Estimates, from a fitted model

Working with GeCu₂SnS₄? Remember its ML-estimated high-frequency dielectric constant is 7.2.